Estimates, from a fitted model

For each compound: ML-estimated photoelectric work function [eV]; ML-estimated volume per atom [Å³]; ML-estimated total thermal conductivity [W/(m K)]; ML-estimated characteristic Debye temperature [kelvins]
CuSr 2.66 31.3 50.0 173
Mn3W 4.31 12.80 10.6 395
ZnGeSe3 5.33 24.4 1.74 218
Ba3Te2Se 3.63 39.9 3.12 182
SrSn6 3.94 28.1 12.5 181
ScO2 (No. 191) 4.88 10.57 9.8 671
NbTe5 4.41 30.3 12.1 159
Ca3La2Si4C6 2.43 16.16 19.9 451
Tb2GeTe4 4.56 30.5 0.73 195
Cu3TeS4 5.39 19.14 1.85 275
LaC (No. 225) 2.55 21.4 7.1 289
GdSn0.7Ge1.3 4.05 22.7 14.0 249
Cu5C6Al6 4.21 11.58 13.3 554
Ru0.98Fe0.02S1.95 4.99 14.60 17.2 544
CrSe2 5.17 19.73 7.7 252
Ti2C 3.62 13.17 35.3 579